Learned estimates of DFT results for known or invented materials (not first-principles results)

formula & space group & case & theory & activation barrier for hopping [eV] \\
\hline
V5HfN5 & No. 12 & nitrogen vacancy (Vac_{N}) diffusion, path: the easiest & ML-r2SCAN on a learned potential's paths & 2.62 \\